| Crystal | Space group | System | Method | Formation energy of a close antisite pair [eV] |
|---|---|---|---|---|
| SrV2O4 | P-3 | Sr and V on each other's sites, charge: 0 | ML-r²SCAN+U | 3.31 |
| AuMg₂ | P6₃/mmc | Mg–Au antisite pair, charge: 0 | ML-r2SCAN | 1.63 |
| BiPt₂Te₂ | P6₃/mmc | Bi–Pt antisite pair, charge: 0 | ML-r2SCAN | 2.20 |
| MgBe₃Se₄ | Pm | Be–Mg antisite pair, charge: 0 | ML-r²SCAN+rVV10 | -0.36 |
| MgSe₂O₅ | Cmcm | Mg–Se antisite pair, charge: 0 | ML-r2SCAN | 2.00 |
| ordered Sn₀.₅Ge₀.₅Se | Pm | Ge–Sn antisite pair, charge: 0 | ML-r²SCAN+rVV10 | -0.03 |
| Ga4SnSb2Te | I-42m | Sb and Te on each other's sites, charge: 0 | ML-r²SCAN+rVV10 | 0.04 |
| WCoP₂ | R32 | W–Co antisite pair, charge: 0 | ML-r2SCAN | 2.39 |
| Ca₆Al₅Ge | Cmmm | Al–Ge antisite pair, charge: 0 | ML-r2SCAN | -0.02 |
| La3Mg2Ag | Cmmm | Ag and Mg on each other's sites, charge: 0 | ML-r2SCAN | -0.06 |
| Ba₁₂Pt₅P | C2/m | P–Pt antisite pair, charge: 0 | ML-r2SCAN | 0.17 |
| Pd₆Si₅ | P2₁/m | Pd–Si antisite pair, charge: 0 | ML-r2SCAN | 1.43 |
| WCo₃ | P6₃/mmc | Co–W antisite pair, charge: 0 | ML-r2SCAN | 1.73 |
| La4CSe | P2/m | C and Se on each other's sites, charge: 0 | ML-r2SCAN | 0.61 |
| Pd₅AgAs | P4/mmm | As–Pd antisite pair, charge: 0 | ML-r2SCAN | 2.19 |
| VMn₂O₄ | I4₁/amd | Mn–V antisite pair, charge: 0 | ML-r²SCAN+U | 1.19 |
| ZrSi | Cmcm | Si–Zr antisite pair, charge: 0 | ML-r2SCAN | 5.89 |
| Be2SeS | P3m1 | S and Se on each other's sites, charge: 0 | ML-r2SCAN | -0.17 |
| Y₅Zr₃ | Cmmm | Zr–Y antisite pair, charge: 0 | ML-r2SCAN | 0.22 |
| WSe₂ | R3m | Se–W antisite pair, charge: 0 | ML-r²SCAN+rVV10 | 8.52 |
| GeBi₇SbTe₁₂ | I4₁/amd | Bi–Te antisite pair, charge: 0 | ML-r²SCAN+rVV10 | 0.17 |
| ZrPd₃ | P6₃/mmc | Pd–Zr antisite pair, charge: 0 | ML-r2SCAN | 2.90 |
| RhPtGe2 | P21/m | Rh and Pt on each other's sites, charge: 0 | ML-r2SCAN | 0.34 |
| Hf₂Fe₃Co | R3̄m | Co–Fe antisite pair, charge: 0 | ML-r2SCAN | 0.17 |